Surrogate-model predictions

At the surrogate r2SCAN+rVV10 level, orthorhombic IrGe(011)/rhombohedral KSmS$_2$(0001) (remark: this method failed a lab check: work of separation) shows an ideal work of separation of 0.34 J/m^2. At the surrogate r2SCAN+rVV10 level, tetragonal ZnGeAs$_2$(110)/ilmenite-type CaSnO$_3$(10$\bar{1}$4) shows an ideal work of separation of 1.17 J/m^2. At the surrogate r2SCAN+rVV10 level, rhombohedral Bi$_2$Te$_3$(0001)/rhombohedral KLaO$_2$(10$\bar{1}$4) shows an ideal work of separation of 0.36 J/m^2. According to surrogate r2SCAN+rVV10, cubic CoAl(110)/cubic ScAl$_3$(111) has an ideal work of separation of 3.26 J/m^2.